Neural-network predictions for materials that may not exist (not simulated directly)

crystal, space group, system, method, formation energy [eV]
BaSbTe3, P212121, "neutral Te vacancy, Te-rich", ML-HSE06+D3, 0.88
CeAg2Ge, #225, "neutral vacancy on the Ge sublattice (V_Ge), Ge-rich", ML-DFT (r2SCAN), 1.61